Rough figures, taken from calculations and perturbed at random

alpha-quartz SiO2 (P3221), S on O's site next to interstitial O by approximate HSE06 hybrid DFT -> association energy ((S_O-O_i)× formed from S_O× + O_i×, energy cost of separating the pair) 2.81 eV
HfO2 (Pca21), As migration by the interstitial mechanism, polar orthorhombic, charge -1 by approximate HSE06 hybrid DFT -> migration energy along [1 0 0] 0.78 eV
4H-SiC (P63mc), interstitial H next to interstitial O by approximate HSE06 hybrid DFT -> E(1+/1−) - E_VBM 2.33 eV